Estimates, from a fitted model

Columns: ML-estimated ΔH_f [eV per atom]; ML-estimated compression modulus [GPa]; ML-estimated Debye temperature θ_D [K]; ML-estimated Young's modulus [GPa]
ZnSm2Li6O7, -2.59, 102, 520, 153
Au2ZnO4, -0.62, 141, 300, 136
NH4Y(SeO4)2, -1.35, 37.0, 310, 43.8
Ag0.8Cu0.2Br, -0.51, 32.4, 130, 21.2
Mn5.9Mg0.1N5.4, -0.44, 170, 610, 269
Sr0.94Ca0.06Cd2, -0.31, 34.3, 190, 45.9
Y4CePb3Ni3, -0.58, 70, 220, 83
Cs3Sb4Cl3F24, -2.27, 12.5, 150, 16.1
MnO4Te, -1.54, 123, 430, 139
SRh, -0.47, 165, 410, 173
Fe2S2O7, -1.55, 64, 470, 95
SrMg0.95Cd0.05O3, -2.51, 105, 490, 146
BrN, 0.23, 7.5, 120, 11.1
NbV2, -0.09, 185, 320, 108
Ce2Bi0.98B0.02O2, -2.88, 70, 240, 85
MoFe2S2O10, -1.65, 57, 410, 82
Bi3AlBr12, -0.87, 13.2, 120, 16.1
Ag2MoCl6, -0.91, 22.7, 160, 23.2
Cl5Sn [C2/m, No. 12], -0.96, 8.3, 140, 12.5
Rb3V4Br3O19, -1.34, 26.0, 260, 37.3
Ge10H8, 0.12, 22.6, 270, 45.5
Ta2Sn9Os3, -0.11, 126, 250, 149
RuTl2, 0.18, 73, 170, 81
TeSiO4 [I41/amd], -2.09, 60, 410, 103